Estimates, from a fitted model

Columns: ML-estimated mean atomic volume [Å³/atom]; ML-estimated formation enthalpy [eV/atom]
KUV3O11: 15.44, -2.65
P6₃/mmc KPuSnO₅: 14.70, -2.59